A fitted model's guesses.

At the ML-HSE06 + SOC level, the GaAsP (P content 12.5%)/Al0.5625Ga0.4375As0.625Sb0.375 heterojunction on GaAs(001) shows a predicted second layer's gap of 1.3 eV.
At the ML-HSE06 + SOC level, In0.5Al0.4375Ga0.0625As/In0.5625Ga0.4375As on Al0.9375Ga0.0625As(001) shows a predicted second layer's gap of 0.7 eV.
According to ML-HSE06 + SOC, the InAlAs (In content 56.25%)/InAlP (In content 81.25%) heterojunction on GaP(001) has a predicted second layer's gap of 1.6 eV.
At the ML-HSE06 + SOC level, the GaAsP (P content 12.5%)/ZnSTe (Te content 31.25%) heterojunction on AlAs(001) shows a predicted second layer's gap of 2.0 eV.
At the ML-HSE06 + SOC level, Al0.5Ga0.5As/Zn0.6875Cd0.3125S on GaAs(001) shows a predicted second layer's gap of 2.6 eV.
At the ML-HSE06 + SOC level, the AlGaP (Al content 12.5%)/AlAsP (P content 50%) heterojunction on AlP(001) shows a predicted second layer's gap of 1.9 eV.
At the ML-HSE06 + SOC level, the Si0.875Ge0.03125Sn0.09375/Ge heterojunction on GaAs(001) shows a predicted second layer's gap of 0.7 eV.
At the ML-HSE06 + SOC level, ZnS0.875Se0.125/Al0.75Ga0.25P on Zn0.25Mg0.75S(110) shows a predicted second layer's gap of 2.2 eV.
At the ML-HSE06 + SOC level, MgSe0.75Te0.25/In0.125Ga0.875As on GaAs(001) shows a predicted second layer's gap of 1.1 eV.
At the ML-HSE06 + SOC level, the SiGe (Ge content 90.625%)/GaAsP (P content 31.25%) heterojunction on ZnS0.3125Te0.6875(001) shows a predicted second layer's gap of 0.9 eV.
According to ML-HSE06 + SOC, the InAlP (In content 75%)/GaAsSb (Sb content 43.75%) heterojunction on InP(001) has a predicted second layer's gap of 0.7 eV.
At the ML-HSE06 + SOC level, the AlAs/In0.375Al0.5625Ga0.0625As heterojunction on GaAs(001) shows a predicted second layer's gap of 1.7 eV.
According to ML-HSE06 + SOC, the In0.9375Al0.0625As0.1875P0.8125/In0.75Al0.1875Ga0.0625As heterojunction on In0.375Al0.625As(001) has a predicted second layer's gap of 0.8 eV.
According to ML-HSE06 + SOC, InAs0.5Sb0.5/Al0.8125Ga0.1875Sb on In0.3125Ga0.6875Sb(001) has a predicted second layer's gap of 1.3 eV.
According to ML-HSE06 + SOC, In0.3125Ga0.6875As0.1875Sb0.8125/InAs0.25P0.75 on AlP(001) has a predicted second layer's gap of 1.0 eV.
At the ML-HSE06 + SOC level, In0.5Ga0.5P/AlAs0.4375P0.5625 on GaP0.75Sb0.25(110) shows a predicted second layer's gap of 2.1 eV.